Properties predicted by machine learning for known or invented materials (not first-principles results).

When the (010) surface of Cu2CdSnSeS3 in Cm is calculated with ML-r²SCAN, the predicted Eg(surface) is 0.23 eV.

We ran ML-r²SCAN+rVV10 on RbS3Si in P-1 and found that its ΔE(VB1–VB2) is 0.353 eV.

We ran ML-r²SCAN on AsBiSr in C2 and found that its largest gap in the phonon spectrum is 15 cm^-1.

When COReV in P63mc is calculated with ML-r²SCAN, the longitudinal wave velocity is 6.47 km s⁻¹.

When melt-quenched amorphous scandium oxide is calculated with ML-r²SCAN+rVV10 (remark: a learned potential made the glass), the average distance between bonded atoms is 2.100 Å.

We ran ML-r²SCAN+rVV10 shifted to the HSE06 gap on RhSiTe3 in R-3 and found that its limiting efficiency of a 0.5-micrometre-thick solar cell based on the direct absorption spectrum is 16.9 %.

We ran ML-r²SCAN+rVV10 on SSn2 in Pmma and found that its total DOS at the Fermi energy is 0.222 per eV per atom.

We ran ML-r²SCAN+rVV10 on AuBr5Na4 in R3m and found that its conduction-band effective mass parallel to the ab plane is 0.41 mₑ.

We ran ML-r²SCAN with spin–orbit coupling on BrH2LaO2 in P-1 and found that its VB spin-splitting coefficient α is 0.0000 eV Å.

When F-43m CdTe(110) on F-43m TiPtGe(110) is calculated with ML-r²SCAN+rVV10, the shortest interatomic distance across the interface is 2.68 Å.

When GdI3 in P21/c is calculated with ML-r²SCAN with spin–orbit coupling, the spin splitting of the valence band is 0.00 meV.

We ran ML-r²SCAN on Cu5Ga6Ir8WY4 in P4mm and found that its average volume per atom is 16.3 A^3/atom.